Machine-learning estimates for real and hypothetical materials

With ML-r2SCAN+rVV10, we obtain for Zr₃Al₃C₅(0001) (P6₃/mmc) on a Nb₅Si₃(100) (I4/mcm) substrate (remark: this method failed a lab check) a work of interfacial separation of 3.13 J/m².

With ML-r2SCAN+rVV10, we obtain for Ba₃SnO(100) (Pm-3m) on a ZrSe₃(001) (P2₁/m) substrate (remark: this method failed a lab check) a work of interfacial separation of 1.58 J/m².

Calculations on F-43m CdS(110) on P-4m2 AlGaAs2(112) [zincblende (110)] with ML-r2SCAN+rVV10 (remark: this method failed a lab check) yield a work of interfacial separation of 1.44 J/m².

With ML-r2SCAN+rVV10, we obtain for Ti₂O(01-11) (P-3m1) on a MoTe₂(0001) (P6₃/mmc) substrate (remark: this method failed a lab check) a work of interfacial separation of 1.11 J/m².

Calculations on Ta₂Si(211) (I4/mcm) on a NiSi(111) (Pnma) substrate with ML-r2SCAN+rVV10 (remark: this method failed a lab check) yield a work of interfacial separation of 4.18 J/m².

With ML-r2SCAN+rVV10, we obtain for Cs₂ZrCl₆(110) (Fm-3m) on a ZrO₂(001) (P4₂/nmc) substrate (remark: this method failed a lab check) a work of interfacial separation of 0.31 J/m².

Calculations on Au(111) (Fm-3m) on a CaCrO₄(100) (I4₁/amd) substrate with ML-r2SCAN+rVV10 (remark: this method failed a lab check) yield a work of interfacial separation of 0.46 J/m².

Calculations on Rh(111) (Fm-3m) on a BaO₂(110) (I4/mmm) substrate with ML-r2SCAN+rVV10 (remark: this method failed a lab check) yield a work of interfacial separation of 1.28 J/m².

Calculations on YRh₂(100) (Fd-3m) on a MgF₂(101) (P4₂/mnm) substrate, lattice match 2 with ML-r2SCAN+rVV10 (remark: this method failed a lab check) yield a work of interfacial separation of 1.08 J/m².

With ML-r2SCAN+rVV10, we obtain for Pna21 ZnGeN2(010) on Pm-3m BaZrO3(110) (remark: this method failed a lab check) a work of interfacial separation of 1.77 J/m².

Calculations on MgPdF₆(0001) (R-3) on a ScAl₃N₄(010) (Cm) [wurtzite (11-20)] substrate with ML-r2SCAN+rVV10 (remark: this method failed a lab check) yield a work of interfacial separation of 2.70 J/m².

Calculations on Ti₅Se₄(110) (I4/m) on a TiC(100) (Fm-3m) substrate with ML-r2SCAN+rVV10 (remark: this method failed a lab check) yield a work of interfacial separation of 1.28 J/m².

With ML-r2SCAN+rVV10, we obtain for Co(100) (Fm-3m) on a TiO₂(101) (I4₁/amd) substrate, lattice match 2 (remark: this method failed a lab check) a work of interfacial separation of 1.28 J/m².

Calculations on Fd-3m ZnAl2S4(110) on R-3c TeO3(01-12) with ML-r2SCAN+rVV10 (remark: this method failed a lab check) yield a work of interfacial separation of 1.89 J/m².

Calculations on Li₂Se(110) (Fm-3m) on a K₂PtCl₄(201) (P4/mmm) substrate with ML-r2SCAN+rVV10 (remark: this method failed a lab check) yield a work of interfacial separation of 0.37 J/m².

With ML-r2SCAN+rVV10, we obtain for YZn(111) (Pm-3m) on a Nb₃Te(111) (Pm-3n) substrate (remark: this method failed a lab check) a work of interfacial separation of 3.39 J/m².

With ML-r2SCAN+rVV10, we obtain for C(0001) (P6₃/mmc) on a CaMg₂N₂(0001) (P-3m1) substrate (remark: this method failed a lab check) a work of interfacial separation of 0.49 J/m².

Calculations on P4/mmm TiAl(101) on P63/mcm Nb5N6(0001) with ML-r2SCAN+rVV10 (remark: this method failed a lab check) yield a work of interfacial separation of 2.94 J/m².

With ML-r2SCAN+rVV10, we obtain for SrSe(100) (Fm-3m) on a Rh(100) (Fm-3m) substrate (remark: this method failed a lab check) a work of interfacial separation of 1.68 J/m².

With ML-r2SCAN+rVV10, we obtain for NiAl(111) (Pm-3m) on a Ti₃O(0001) (P-31c) substrate (remark: this method failed a lab check) a work of interfacial separation of 4.40 J/m².

With ML-r2SCAN+rVV10, we obtain for Pt₃Ge(101) (I4/mcm) on a BaSb₂O₆(11-20) (P-31m) substrate (remark: this method failed a lab check) a work of interfacial separation of 1.64 J/m².

With ML-r2SCAN+rVV10, we obtain for NaF(100) (Fm-3m) on a Sr₃P₂O₈(01-15) (R-3m) substrate, lattice match 2 (remark: this method failed a lab check) a work of interfacial separation of 0.54 J/m².

Calculations on Ti₃Al(0001) (P6₃/mmc) on a CuAl(11-2) (C2/m) substrate with ML-r2SCAN+rVV10 (remark: this method failed a lab check) yield a work of interfacial separation of 3.57 J/m².

With ML-r2SCAN+rVV10, we obtain for Au(111) (Fm-3m) on a Cu₂WS₄(001) (I-42m) substrate (remark: this method failed a lab check) a work of interfacial separation of 0.52 J/m².

Calculations on Fm-3m Pt(100) on Fddd Sc2Se3(001) with ML-r2SCAN+rVV10 (remark: this method failed a lab check) yield a work of interfacial separation of 2.00 J/m².

With ML-r2SCAN+rVV10, we obtain for P63/mmc SrCuAs(10-12) on Cmcm La3TaO7(110) (remark: this method failed a lab check) a work of interfacial separation of 1.23 J/m².

With ML-r2SCAN+rVV10, we obtain for Im-3m Cr(100) on Pnnm CuSe2(010) (remark: this method failed a lab check) a work of interfacial separation of 2.75 J/m².

With ML-r2SCAN+rVV10, we obtain for YSe(100) (Fm-3m) on a ZrNi₃(0001) (P6₃/mmc) substrate (remark: this method failed a lab check) a work of interfacial separation of 2.21 J/m².

Calculations on BP(111)A (F-43m) on a Lu₂O₃(100) (Ia-3) substrate with ML-r2SCAN+rVV10 (remark: this method failed a lab check) yield a work of interfacial separation of 1.95 J/m².

Calculations on Ca₄Sb₂O(001) (I4/mmm) on a BN(110) (F-43m) substrate with ML-r2SCAN+rVV10 (remark: this method failed a lab check) yield a work of interfacial separation of 0.48 J/m².

Calculations on P-3m1 SrMg2Sb2(0001) on F-43m ZnS(110) with ML-r2SCAN+rVV10 (remark: this method failed a lab check) yield a work of interfacial separation of 0.60 J/m².

With ML-r2SCAN+rVV10, we obtain for GdTaO₄(001) (P2/c) on a Bi₂Te₃(0001) (R-3m) substrate (remark: this method failed a lab check) a work of interfacial separation of 0.33 J/m².